Surrogate-model predictions for real and hypothetical materials.

ML-r2SCAN+rVV10 predicts that Fm-3m NdSe(100) grown on I-42d MgSiAs2(001) (remark: this method failed a lab check) has a work of separation (WoS) of 1.34 J/m². ML-r²SCAN predicts that selenium dissolved at low concentration in Sc (P6_3/mmc) has an E_sol relative to the pure solute element of -2.01 eV. ML-r²SCAN predicts that BaO8PtTa2 (P-3) (remark: without LO-TO splitting) has a highest-frequency Γ mode without LO–TO splitting of 887 cm⁻¹. ML-r²SCAN predicts that Ca2Se4Ti(110) (P-1) has an E_vac − E_VBM of 5.53 eV. ML-PBEsol gives Ni6Sc7Si5(231) (P4_2/n) a specific surface energy of 1.82 J/m². ML-r²SCAN gives amorphous Al2O3 with a Pd3Ba overlayer, with 4.5 interfacial O atoms per nm² (remark: a learned potential made the glass; this method failed a lab check) an effective metal work function of 4.46 eV. ML-r2SCAN+D3 predicts that amorphous Te44As34Sb15Si7 (remark: a learned potential made the glass) has an estimated bandgap energy with band tails omitted of 1.09 eV. ML-r²SCAN predicts that AuTi2W(221) (Fm-3m) has an E_vac − EF of 4.07 eV. ML-r²SCAN gives Al5La4Sr(201) (P4/mmm) a specific surface energy of 0.92 J/m². ML-r²SCAN predicts that Cd2GeP4Sn (I-4) has a high-frequency dielectric constant ε∞ of 10.7. an ML model of a learned potential predicts that amorphous As57Ta34Al9 oxide has a dens. of 4.70 g cm⁻³. ML-PBEsol gives the (010) surface of Rb2GaO (Cmcm) a specific surface energy of 0.10 J/m². ML-HSE06 predicts that AsP3Si2Zn2(001) (C2) (from the bulk band edges) has an E_vac − E_VBM of 5.23 eV. ML-r2SCAN+rVV10 predicts that Sr3Ag2Au3 (Cmcm) has a modulus of rigidity (G) of 20.5 GPa. ML-r2SCAN+rVV10 gives amorphous Y2O3-SiO2-BaO (molar ratio 53.8:24.6:21.5) (remark: a learned potential made the glass) a dens. of 4.85 g cm⁻³. ML-r2SCAN and HSE06 gives Fr2ReBF9 (P-3m1) a high-frequency dielectric constant ε∞ of 2.11.